At the ML-r2SCAN+rVV10 level, Te-Y-Se glass (34 at.% Y and 6 at.% Se, balance Te) (remark: a learned potential made the glass) shows a formation energy of -1.05 eV/atom. At the ML-r2SCAN+rVV10 level, C-Zr-Ge glass (31 at.% Zr and 14 at.% Ge, balance C, density 1.772 g/cm³) (remark: a learned potential made the glass) shows a formation energy of -0.03 eV/atom. At the ML-r2SCAN+rVV10 level, Si0.138C0.862:H glass (6 at.% H, density 2.909 g/cm³) (remark: a learned potential made the glass) shows a formation energy of 0.54 eV/atom. According to ML-r2SCAN+rVV10, tungsten lead oxide glass (W0.7Pb0.3O2.4) (remark: a learned potential made the glass) has a formation energy of -2.18 eV/atom. According to ML-r2SCAN+rVV10, amorphous Ge57Hf43 oxide (remark: a learned potential made the glass) has a formation energy of -2.55 eV/atom. At the ML-r2SCAN+rVV10 level, tantalum titanium germanium hafnium oxide glass (Ta0.72Ti0.12Ge0.09Hf0.07O2.36) (remark: a learned potential made the glass) shows a formation energy of -2.99 eV/atom. At the ML-r2SCAN+rVV10 level, amorphous Al56Si28Co16 oxide (remark: a learned potential made the glass) shows a formation energy of -2.94 eV/atom. At the ML-r2SCAN+rVV10 level, amorphous Te49La32Na19 oxide (remark: a learned potential made the glass) shows a formation energy of -2.12 eV/atom. According to ML-r2SCAN+rVV10, Zr-Si-O glass (cation ratio Zr:Si = 68:32) (remark: a learned potential made the glass) has a formation energy of -3.41 eV/atom. According to ML-r2SCAN+rVV10, HfSrON glass (35.1 at.% Hf, 4.8 at.% Sr, 30.7 at.% O and 29.5 at.% N) (remark: a learned potential made the glass) has a formation energy of -2.69 eV/atom. At the ML-r2SCAN+rVV10 level, Ge-Se-As glass (33 at.% Se and 26 at.% As, balance Ge) (remark: a learned potential made the glass) shows a formation energy of -0.03 eV/atom. At the ML-r2SCAN+rVV10 level, HfMgON glass (24.6 at.% Hf, 20.1 at.% Mg, 27.7 at.% O and 27.7 at.% N) (remark: a learned potential made the glass) shows a formation energy of -2.40 eV/atom.